## Ir5Ru4 (I4/mmm)
ML-r2SCAN meta-GGA results
elastic anisotropy (universal index): 0.17

## Ag3In5Al10Te24 (I-4m2)
ML-HSE06 hybrid DFT results
estimated minimum vertical gap between the valence and conduction bands: 1.4 eV

## ScTi3As4 (R3)
ML-r2SCAN meta-GGA results
elastic anisotropy (universal index): 0.4

## HoPdSn (I4/mmm)
ML-r2SCAN meta-GGA results
elastic anisotropy (universal index): 0.4

## ordered CsIn0.75Ga2.25Se5 (Pm-3)
ML-HSE06 hybrid DFT results
normal-incidence reflectance below the band gap: 0.16

## YGa2PO6 (C2/m)
ML-r2SCAN shifted to the HSE06 gap results
coefficient of direct absorption for 589 nm light: 0 per μm

## Al4PtHf (P6/mmm)
ML-r2SCAN meta-GGA results
reflectivity at 650 nm: 56 %

## Bi3Ga2SbTe9 (001) surface (P4), from the bulk band edges
ML-r2SCAN+rVV10 results
conduction band minimum below the vacuum level: 4.4 eV

## Ba2Tm2InCuSe6 (P1)
ML-r2SCAN+rVV10 results
V/N: 27 Å3/atom

## Fe12Ge11HfO36 (P1)
ML-HSE06 hybrid DFT results
energy of the lowest non-ferromagnetic order relative to the ferromagnetic state: -7 meV per magnetic atom

## GaAg4 (I4/m)
ML-r2SCAN meta-GGA results
reflectivity at 633 nm: 81 %

## Si3Ge(110) [P-4m2] [diamond structure (100)] deposited on rubidium bromide (110) [Fm-3m]
ML-r2SCAN+rVV10 results
minimum atom–atom distance between film and substrate: 2.5 Å